However they are worded, all statements below give machine-learned estimates of the named method's results, not calculations or measurements. Some random noise has been added.

Going by ML-predicted r2SCAN, the segregation energy (energy change on moving the dopant from inside the semiconductor to its most stable interface site) for the Ru_i defect at the interface between ZrH (relaxed from COD 1540981) and Si(110) (remark: an idealized interface) should be -2.8 eV.
For a system consisting of Co at an interstitial site at an interface site in the ScSi/Ge(001) stack (remark: an idealized interface), the ML-predicted r2SCAN dopant segregation energy (best interface site relative to the semiconductor interior, negative if the interface is preferred) is about -2.6 eV.
Property: relaxed interfacial work of separation; system: a layer of Sr(001) on a substrate of orthorhombic perovskite-type LaScO3(100) with 2.00 ML of Cl sandwiched between them (remark: not checked against measurements); ML-predicted r2SCAN value: about 0.7 J/m2.
If ML-predicted r2SCAN is used for Ni3Sn4 on Si(111) with the Nb_i defect at the interface (remark: an idealized interface), the resulting segregation energy per atom (most stable interface position minus a position inside the semiconductor) is -1.6 eV.
For reference, the ML-predicted HSE06 binding energy (separated minus paired, all defects neutral) for Sb occupying one Si site with W occupying one Si site as its nearest neighbour in SiGe, ordered as zinc blende (the real alloy is random) is 1.46 eV.
In this work, the bulk-to-interface transfer energy (dopant energy at the best interface site minus that in the semiconductor) for Be on the Si sublattice at the plane of contact between amorphous Ga2O3 and Si3Ge(001) (remark: an idealized interface; a learned potential made the glass) at the ML-predicted r2SCAN level is -0.8 eV.
For the work of separation after relaxation for Ru(0001) on Zr-ended orthorhombic perovskite-type CaZrO3(010) with O at an areal density of 13.5 nm^-2 trapped beneath the film (remark: not checked against measurements), the ML-predicted r2SCAN value is 0.5 J/m².
The ML-predicted r2SCAN functional places the segregation energy per atom (most stable interface position minus a position inside the semiconductor) for substitutional In located at the Si(111)/AgZn boundary (remark: an idealized interface) at about -1.3 eV.
Evaluating the binding energy (neutral pair relative to its separate neutral parts, positive if bound) for a single Zn atom replacing Si and Zr occupying one Si site side by side in SiGe (F-43m) with ML-predicted HSE06 gives 0.4 eV.
Turning to interstitial Ag at the interface between IrGe and Ge(110) (remark: an idealized interface), the ML-predicted r2SCAN segregation energy (energy change on moving the dopant from inside the semiconductor to its most stable interface site) amounts to -2.0 eV.
